{"compound": "MgCdSe2", "space_group": "P3m1", "system": "Tm on Cd's site", "method": "ML-r2SCAN+rVV10 with HSE06 band edges", "remark": "further charges may be stable; 4f levels left out", "(0/+) CTL below the CBM [eV]": 0.04}
{"compound": "MgGeAs2", "space_group": "I-42d", "system": "As on Mg's site", "method": "ML-r2SCAN+rVV10 with HSE06 band edges", "remark": "further charges may be stable", "(0/+) CTL below the CBM [eV]": 0.52}
{"compound": "zinc(II) oxide", "space_group": "#186", "system": "H interstitial defect (H_i)", "method": "ML-r2SCAN with HSE06 band edges", "remark": "further charges may be stable", "(0/+) CTL below the CBM [eV]": 0.00}
{"compound": "ordered AgGaSe0.5S1.5", "space_group": "#5", "system": "B replacing Ga (B_Ga)", "method": "ML-r2SCAN with HSE06 band edges", "remark": "further charges may be stable", "(0/+) CTL below the CBM [eV]": 2.04}
{"compound": "Li4Be2Si2S9", "space_group": "#12", "system": "Ni replacing Be (Ni_Be)", "method": "ML-DD-RSH-CAM", "remark": "further charges may be stable", "(0/+) CTL below the CBM [eV]": 3.16}
{"compound": "Cs3BS3", "space_group": "#62", "system": "S self-interstitial (S_i)", "method": "ML-r2SCAN with HSE06 band edges", "remark": "further charges may be stable", "(0/+) CTL below the CBM [eV]": 3.30}
{"compound": "Cu2SbBS4", "space_group": "I-4", "system": "S on Sb's site", "method": "ML-HSE06 hybrid DFT", "remark": "further charges may be stable", "(0/+) CTL below the CBM [eV]": 1.38}
{"compound": "Y2SSe2", "space_group": "#71", "system": "F replacing S (F_S)", "method": "ML-DD-RSH-CAM", "remark": "further charges may be stable", "(0/+) CTL below the CBM [eV]": 0.10}